ML-DFT (r2SCAN) gives Ca2 Ga3 Rh1 (No. 166) a bulk modulus of 79 GPa.